Estimated by a model fitted to DFT

hexagonal Ti5Si3(0001) with a cubic Pd(111) overlayer / ML-r2SCAN+rVV10 / work of separation: 4.73 J/m²
tetragonal ZrO2(101) with a hexagonal ScAl3C3(10-10) overlayer / ML-r2SCAN+rVV10 / work of separation: 1.11 J/m²
Al3Sc(111) on ZrO2(110) (polar orthorhombic hafnia structure) / ML-r2SCAN+rVV10 (remark: this method failed a lab check: a work of adhesion's change between two substrates) / work of separation: 1.54 J/m²
hexagonal BeO(0001)A with a monoclinic Pt3Si(11-1) overlayer / ML-r2SCAN+rVV10 (remark: this method failed a lab check: work of separation) / work of separation: 2.27 J/m²
orthorhombic BaZnOS(010) with a cubic Na2Se(111) overlayer / ML-r2SCAN+rVV10 / work of separation: 0.27 J/m²
orthorhombic GeS(100) with a cubic TmAu(111) overlayer / ML-r2SCAN+rVV10 (remark: this method failed a lab check: work of separation) / work of separation: 1.93 J/m²
cubic CaF2(111) with a tetragonal CoPt(100) overlayer / ML-r2SCAN+rVV10 (remark: this method failed a lab check: work of separation) / work of separation: 0.64 J/m²
film of Pt(111) on AlPO4(10−12) / ML-r2SCAN+rVV10 (remark: this method failed a lab check: a work of adhesion's change between two substrates) / work of separation: 0.72 J/m²
film of RuAl(110) on Na2O(110) / ML-r2SCAN+rVV10 (remark: this method failed a lab check: a work of adhesion's change between two substrates) / work of separation: 1.33 J/m²
tetragonal MgSiAs2(100) with a hexagonal WN(10-10) overlayer / ML-r2SCAN+rVV10 (remark: this method failed a lab check: work of separation) / work of separation: 1.02 J/m²
cubic PrHg(110) with a hexagonal CuS(0001) overlayer / ML-r2SCAN+rVV10 / work of separation: 2.52 J/m²
cubic IrAs3(110) with a cubic BaZrO3(110) overlayer / ML-r2SCAN+rVV10 / work of separation: 1.15 J/m²
monoclinic Co2Al9(001) with a cubic LiGa(110) overlayer / ML-r2SCAN+rVV10 / work of separation: 2.01 J/m²
hexagonal Pt2Ge(10-10) with a cubic HfMo2(110) overlayer / ML-r2SCAN+rVV10 / work of separation: 5.03 J/m²
tetragonal BaNb7O9(001) with an orthorhombic BaAg2(011) overlayer / ML-r2SCAN+rVV10 / work of separation: 1.09 J/m²
tetragonal Bi2O2Te(103) with a cubic Mg2Ge(111) overlayer / ML-r2SCAN+rVV10 / work of separation: 1.05 J/m²